At the ML-r2SCAN+rVV10 with HSE06 band edges level, Pt(001) on ZrO2-ended BaZrO3(001) (cubic perovskite structure) shows an n-type Schottky barrier of 2.36 eV. At the ML-r2SCAN+rVV10 with HSE06 band edges level, CuCl(110) on top of hexagonal MoTe$_{2}$(0001) shows a VBM of CuCl relative to MoTe$_{2}$ of -0.45 eV. At the ML-r2SCAN meta-GGA level, MgWRh$_{2}$ in I4/mmm shows a formation energy of -0.24 eV/atom. At the ML-r2SCAN+rVV10 level, MgAgSn$_{2}$Se$_{2}$S$_{2}$ in Amm2 shows a plasma frequency ω$_{p}$ of 3.03 eV. According to ML-r2SCAN+rVV10, Ca$_{3}$GaSb$_{8}$ in R-3 has an estimated electronic band gap of 0.00 eV. At the ML-r2SCAN meta-GGA level, a dilute Sb solute in palladium shows a solution energy E$_{sol}$ (elemental solute reference) of -1.73 eV. According to ML-r2SCAN+rVV10, HfO$_{2}$-SiO$_{2}$-BaO-TiO$_{2}$ glass (molar ratio 34:30:27:9) (remark: a learned potential made the glass) has a formation energy of -3.40 eV/atom. According to ML-r2SCAN meta-GGA, ordered Al$_{0.75}$Ga$_{0.25}$OF in Cmcm has a formation energy of -3.28 eV/atom.